A fitted model's guesses for known or invented materials (not simulated directly):

| Compound | Symmetry | Case | Method | Remark | Result |
|---|---|---|---|---|---|
| triclinic ZnSn2Te8Rh | P-1, No. 2 | - | ML-r²SCAN+rVV10 | - | ωp 2.39 eV |
| triclinic tungsten difluoride dioxide | P-1, No. 2 | (011) surface plane | ML-r²SCAN | - | γ_surf 0.16 J m-2 |
| tetragonal Ba4Al2Te2S5 | P4/mbm, No. 127 | (221) surface plane, from the bulk band edges | ML-r²SCAN+rVV10 | - | ionization potential 4.84 eV |
| F-43m AlSb(110) on top of P4_12_12 SiO2(101) | - | - | ML-r²SCAN+rVV10 | this method failed a lab check | work of separation W_sep 1.68 J m-2 |
| amorphous Ge33Sn27W21Zn19 oxide | - | - | ML-r²SCAN+rVV10 | a learned potential made the glass | gravimetric density 5.54 g/cm3 |
| a-(Ta2O5)0.61(La2O3)0.26(Al2O3)0.13 | - | - | ML-r²SCAN+rVV10 | a learned potential made the glass | tensile modulus 90 GPa |
| Zr6FeAl2/c-BN(001) | - | - | ML-r²SCAN with HSE06 band edges | this method failed a lab check | n-type SBH 3.21 eV |
| CoSi/AlGaN2(0001) | - | - | ML-r²SCAN with HSE06 band edges | this method failed a lab check | n-type SBH 1.66 eV |
| MgAg/GaP(001) | - | - | ML-r²SCAN with HSE06 band edges | this method failed a lab check | n-type SBH 1.13 eV |
| Hf4CaAu | P4/mmm | - | ML-r²SCAN | - | bulk modulus B 83 GPa |
| P2_13 ZrOS(110)/P6_3mc GaN(11-20) heterointerface | - | - | ML-r²SCAN+rVV10 with HSE06 band edges | - | VBO (film relative to the substrate) -0.24 eV |
| orthorhombic Zr2Zn5As5Pd12 | Cmmm, No. 65 | - | ML-r²SCAN | - | bulk modulus B 144 GPa |
| P4_2/nmc HfO2(100)/P6_3/mmc WSe2(0001) heterointerface | - | - | ML-r²SCAN+rVV10 with HSE06 band edges | - | VBO (film relative to the substrate) -1.81 eV |
| AlxGa1−xSb (x = 0.875)/In0.0625Al0.9375As0.875Sb0.125 heterojunction, (001) orientation, at the in-plane lattice constant of Al0.0625Ga0.9375Sb | - | - | ML-HSE06 + spin-orbit coupling | this method failed a lab check | CBO (second layer relative to the first layer) -0.55 eV |
| In0.625Al0.0625Ga0.3125As/In0.9375Ga0.0625As0.5625P0.4375 heterojunction, (001) orientation, at the in-plane lattice constant of InP | - | - | ML-HSE06 + spin-orbit coupling | this method failed a lab check | VBO (first layer relative to the second layer) 0.10 eV |
| amorphous Nb28S33Te25Se14 | - | - | ML-r²SCAN+rVV10 | a learned potential made the glass | formation energy -0.57 eV atom⁻¹ |